Machine-learning estimates for materials that may not exist (not calculations).

With ML-r2SCAN+rVV10, we obtain for BaSrPt2Ge2 (P4mm) an imaginary part of the interband dielectric function at 5 eV of 5.9.
Calculations on Ga3Sn2Pd2Ru (Cmcm) with ML-r²SCAN yield a total DOS at the Fermi energy of 0.33 per eV per atom.
With ML-HSE06, we obtain for Al2 Bi1 O6 Y1 (Imm2) a volumetric mass density of 7.0 g/cc.
With ML-r²SCAN, we obtain for TiHf3Ru4 (Pmmm) a 633 nm reflectance of 54 %.
With ML-r2SCAN+rVV10 shifted to the HSE06 gap, we obtain for MnTe (manganese telluride) (Pbcm) an index of refraction along c at a wavelength of 589 nm of 3.5.
Calculations on Ir2 La5 (Ibam) with ML-r²SCAN yield an atomic volume of 31 Å³ per atom.
With ML-r²SCAN, we obtain for ThNb2O7 (Pbcn) a stiffness coefficient c33 of 272 GPa.
Calculations on Co3 Cu7 (Amm2) with ML-r²SCAN yield a total magnetic moment per atom of 0.42 μB per atom.
With ML-r²SCAN, we obtain for CoTa2O6 (P42/mnm) a largest atomic magnetic moment of 2.5 μ_B.
With ML-r²SCAN, we obtain for BaCa4Tb3Zn4Sn8 (P-42m) an imaginary part of the interband dielectric function at 1 eV of 18.
Calculations on a cubic gallium phosphide (100)/cubic lanthanum zirconate (110) junction with ML-r2SCAN+rVV10 with HSE06 band edges yield a conduction band offset of the film with respect to the substrate of -0.3 eV.
With ML-r2SCAN+U, we obtain for Li5 O25 S4 Si6 (P2_1) a volumetric mass density of 2.4 g/cc.